Surrogate-model predictions for possibly hypothetical materials (not simulated directly)

With ML-r²SCAN, we obtain for the (21-1) Sr2LaTaO6 surface (P21/c) an IP of 5.32 eV.

Calculations on the (110) MnP2S6 surface (P42/mnm) with ML-r2SCAN+U yield an IP of 6.10 eV.

Calculations on the (110) Hf3SiO8 surface (P-1) with ML-r²SCAN yield an IP of 6.89 eV.

With ML-r²SCAN, we obtain for the (112) surface of SrLa2Ta2N6 (I4/mmm) an IP of 3.38 eV.

With ML-r2SCAN+rVV10, we obtain for the (001) K2CaHfSe4 surface (P2/m) an IP of 1.96 eV.

Calculations on the (100) TiAs2Se7 surface (P21/c) with ML-r²SCAN yield an IP of 5.71 eV.

With ML-r2SCAN+U, we obtain for the (01-11) Mg2NiO3 surface (P321) an IP of 4.94 eV.

With ML-r²SCAN, we obtain for the (010) surface of Na14Cd3Sb4O20 (P-1) an IP of 4.24 eV.

Calculations on the (10-12) ScAl3N4 surface (P3m1) with ML-r²SCAN yield an IP of 4.89 eV.

Calculations on the (10-1) AuSeO3 surface (P21/m) with ML-r2SCAN+rVV10 yield an IP of 6.16 eV.

Calculations on the (100) CaGa2O4 surface (Pnma) with ML-r²SCAN yield an IP of 4.37 eV.

Calculations on the (001) LiCdSb surface (Pnma) with ML-r2SCAN+D4 yield an IP of 3.93 eV.